Estimated by a model fitted to DFT

{"compound": "NiSi(111) [Pnma]/BeSe(110) [F4̄3m]", "method": "ML-r2SCAN+rVV10", "remark": "this method failed a lab check: work of separation", "work of separation [J/m²]": 1.19}
{"compound": "HfTe₃(001) [P2₁/m]/CoCr₂O₄(100) [Fd3̄m]", "method": "ML-r2SCAN+rVV10", "remark": "this method failed a lab check: work of separation", "work of separation [J/m²]": 0.43}
{"compound": "LaPd₃(110) [Pm3̄m]/CdCN₂(011̄2) [R3̄m]", "method": "ML-r2SCAN+rVV10", "remark": "this method failed a lab check: work of separation", "work of separation [J/m²]": 1.2}
{"compound": "Ca(100) [Fm3̄m]/V₃Sn(100) [Pm3̄n]", "method": "ML-r2SCAN+rVV10", "work of separation [J/m²]": 1.97}